Estimates for ideal, clean interfaces

[ML-r2SCAN+rVV10] Pm-3m ZrRh3(100)/P6_3/mmc VP(10-10) interface: work of separation (WoS) = 4.3 J m⁻²
[ML-r2SCAN+rVV10] Fd-3m YIr2(111) on Fd-3m HfMo2(111): work of separation (WoS) = 6.2 J m⁻²
[ML-r2SCAN+rVV10] Fm-3m Ir(110)/Pm-3n V3Sb(100) interface: work of separation (WoS) = 5.6 J m⁻²
[ML-r2SCAN+rVV10] Cr(110) in contact with aluminium diboride-structured ScB2(10−11) (remark: this method has passed no lab check, and failed one on pairs that react): interfacial cleavage energy = 3.7 J m⁻²
[ML-r2SCAN+rVV10] Ag(111) in contact with Nb-terminated aluminium diboride-structured NbB2(0001) (remark: this method has passed no lab check, and failed one on pairs that react): interfacial cleavage energy = 3.3 J m⁻²
[ML-r2SCAN+rVV10] Pnnm CuSe2(101)/C2/m TaAs2(10-1) interface: work of separation (WoS) = 0.8 J m⁻²
[ML-r2SCAN+rVV10] P-3m1 Cs2PtC2(10-10)/F-43m SiGe(110) interface: work of separation (WoS) = 0.5 J m⁻²
[ML-r2SCAN+rVV10] P6_3/mmc Os(0001)/P6_3/mmc Er(10-10) interface: work of separation (WoS) = 4.3 J m⁻²
[ML-r2SCAN+rVV10] P6_322 Ni3N(10-11)/Fd-3m NdMg2(110) interface: work of separation (WoS) = 3.6 J m⁻²
[ML-r2SCAN+rVV10] P63/mmc V2AlC(10-10) on Fm-3m PbSe(100) (remark: this method failed a lab check: work of separation): work of separation (WoS) = 1 J m⁻²
[ML-r2SCAN+rVV10] Fm-3m LiBr(100)/Pnma NaMgF3(101) interface: work of separation (WoS) = 0.7 J m⁻²
[ML-r2SCAN+rVV10] P6_3/mmc NiAs(10-11)/P6_3/mmc MoTe2(0001) interface (remark: this method failed a lab check: work of separation): work of separation (WoS) = 0.8 J m⁻²
[ML-r2SCAN+rVV10] P213 RhSi(110) on P63/mmc Pt2Si3(10-10): work of separation (WoS) = 2.5 J m⁻²
[ML-r2SCAN+rVV10] P6/mmm ZrB2(10-11)/I4/mmm Th2N2Te(101) interface (remark: this method failed a lab check: work of separation): work of separation (WoS) = 1.1 J m⁻²
[ML-r2SCAN+rVV10] I4/mcm Mo2B(211) on Pm-3m SrTiO3(100) (remark: this method failed a lab check: work of separation): work of separation (WoS) = 2.2 J m⁻²
[ML-r2SCAN+rVV10] P-4m2 InGaAs2(100) [zincblende (110)]/P6_3/mmc InGaO3(11-20) interface: work of separation (WoS) = 1 J m⁻²
[ML-r2SCAN+rVV10] P4/mbm KAlF4(001) on Fm-3m MgS(100): work of separation (WoS) = 0.2 J m⁻²
[ML-r2SCAN+rVV10] R-3m B13C2(01-15) on R-3 CaSnO3(01-12) (remark: this method failed a lab check: work of separation): work of separation (WoS) = 2.5 J m⁻²
[ML-r2SCAN+rVV10] Fm-3m LaSb(100) on P42/mnm V8N(100): work of separation (WoS) = 2.4 J m⁻²
[ML-r2SCAN+rVV10] P63/mmc Zn(0001) on Cmcm ScSi(010): work of separation (WoS) = 1.8 J m⁻²
[ML-r2SCAN+rVV10] Cmcm DyCl3(021) on P21/m PbTi3O7(001): work of separation (WoS) = 0.3 J m⁻²
[ML-r2SCAN+rVV10] Tl(0001) in contact with ilmenite-structured ZnTiO3(10−14) (remark: this method failed a lab check: a work of adhesion's change between two substrates): interfacial cleavage energy = 0.6 J m⁻²
[ML-r2SCAN+rVV10] I4/mcm Fe2B(001)/Pm-3m LaPb3(111) interface: work of separation (WoS) = 2.4 J m⁻²
[ML-r2SCAN+rVV10] Pm-3m Fe4N(111)/P4_2/mnm TiO2(101) interface (remark: this method failed a lab check: work of separation): work of separation (WoS) = 2.6 J m⁻²
[ML-r2SCAN+rVV10] Fm-3m ThGe(100)/P4/mmm TiAl(110) interface: work of separation (WoS) = 2.2 J m⁻²
[ML-r2SCAN+rVV10] P6_3/mmc Ho(10-11)/Fd-3m TiW(110) [bcc (110)] interface: work of separation (WoS) = 3.2 J m⁻²
[ML-r2SCAN+rVV10] Pnma TiSi(001) on R-3m Bi2Se3(0001) (remark: this method failed a lab check: work of separation): work of separation (WoS) = 0.8 J m⁻²
[ML-r2SCAN+rVV10] Fm-3m CdF2(110)/F-43m BeTe(110) interface: work of separation (WoS) = 1.7 J m⁻²
[ML-r2SCAN+rVV10] P4/mmm TiAl(101)/Pnma NiSi(001) interface: work of separation (WoS) = 3.5 J m⁻²
[ML-r2SCAN+rVV10] P6_3/mmc MoTe2(0001)/P6_3/mmc Na3P(0001) interface: work of separation (WoS) = 0.4 J m⁻²
[ML-r2SCAN+rVV10] P-421m BaS3(100) on F-43m CdS(111)A: work of separation (WoS) = 0.8 J m⁻²
[ML-r2SCAN+rVV10] I4_1/a CaZnF4(101)/C2/c GdNbO4(110) interface: work of separation (WoS) = 1.9 J m⁻²